Estimated by a model fitted to DFT

{"formula": "monoclinic HfO2", "sg": "P21/c", "case": "Ba replacing a Hf atom next to a vacancy on the Hf site", "xc": "ML-predicted HSE06", "remark": "shallow levels aren't counted", "transition level above valence band (-4/-6) [eV]": 3.08}